These calculated values have been blurred a little, so none is exact.

If you need the energy at the substitutional site in the second Ge atomic layer relative to the main interface site for Zn_Ge or Zn_Si at the Ge/Si(001) interface (1.69×10¹⁴ cm⁻²), approximate HSE06 gives 0.00 eV.
The approximate r2SCAN result for the migration barrier in the (0 0 1) plane of Ni interstitial migration in rhombohedral YOF (q = +2, unpaired electrons: 2) (remark: In r2SCAN the search met a form with two or more host atoms on other elements' sites, 2.5 eV under the path's top) is about 2.83 eV.
The E$_{seg}$ per defect for a Σ5(310) grain boundary in W with N in hole 1, according to approximate r2SCAN, is about -2.25 eV.
If you need the VBO (WSTe relative to Mo$_{0.25}$W$_{0.75}$S$_{2}$) for Mo0.25W0.75S2 on WSTe (remark: this method failed a lab check: barrier for holes), approximate r2SCAN+rVV10 with HSE06 band edges gives about 1.42 eV.
The approximate HSE06 result for the [0 0 1] migration barrier of C migration by the vacancy mechanism in HfO2 (Pca21, polar orthorhombic, on O's site, paired with a vacancy of O, charge -2) is 3.05 eV.
What does approximate r2SCAN give for the highest saddle-point energy for solute jumps of N migration by the vacancy mechanism in SiC (P63mc, 4H, on Si's site, paired with a vacancy of Si, charge -2, unpaired electrons: 1)? 4.3 eV.
The approximate r2SCAN (VASP, relaxed, k points: 4) functional places the electron Schottky barrier shift Δφ$_{Bn}$ for B for Si in plane 3 (site 1, with 4 Si as neighbours) at a contact of amorphous Ni0.50Si0.50 on Si, sample 1 at about 0.46 eV.
The approximate r2SCAN value of the migration barrier in the (0 0 1) plane for F migration by the vacancy mechanism in La2O3 (P-3m1, hexagonal, on O's site, paired with a vacancy of O, charge +3) (remark: The guest and the vacancy have formal charges of one sign, so they may repel, and be kept together only by the definition) is about 0.64 eV.
If you need the E$_{b}$ (positive if bound) for (N$_\text{O}$–H$_\text{i}$) (q = 0) from N$_\text{O}$ (q = -1) + H$_\text{i}$ (q = +1) for N on O's site next to interstitial H in cubic Sc2O3 (Ia-3), approximate r2SCAN gives about 1.58 eV.
Applied to the (Ti$_\text{In}$ + Va$_\text{In}$) complex in bixbyite In$_{2}$O$_{3}$ (remark: the host may rearrange around Ti_In–v_In(+1)), approximate HSE06 gives the (2-/+) charge transition level above the VBM as about 2.2 eV.
